In place of calculations or measurements, all entries below give a machine-learned model's estimate of what the named method would yield. Some random noise has been added.

The ML-r2SCAN+rVV10 number for the relaxed work of separation (cost per unit area of detaching the film, with the impurity on the more favourable face) of the Pt(111)/WO3(001) (monoclinic tungsten trioxide structure) interface after the addition of H at 0.20 monolayer coverage (remark: this method failed a lab check: a work of adhesion's change between two substrates) is 0.7 J/m².
For the film-substrate work of separation (including relaxation, with the impurity remaining on the surface where it is more stable) for the Sn(100)/wurtzite-type GaN(10-10) stack with a sheet density of 7.0e14 B atoms per cm² between the layers (remark: this method failed its lab check), the ML-r2SCAN+rVV10 value is 1.26 J/m2.
When Ag(001) in contact with Ta-ended TaN(0001) (ε-TaN structure) across an interface containing an amount of F equivalent to 0.60 ML (remark: this method has passed no lab check, and failed one on pairs that react) is treated with ML-r2SCAN+rVV10, the relaxed interfacial work of separation is 1.0 J/m².
In this work, the relaxed work of separation for an overlayer of Au(111) on Mo-ended MoB2(0001) (rhombohedral MoB2 structure) with a sheet density of 5.5e14 S atoms per cm² at the buried interface (remark: not checked against measurements) at the ML-r2SCAN level is 0.3 J/m².
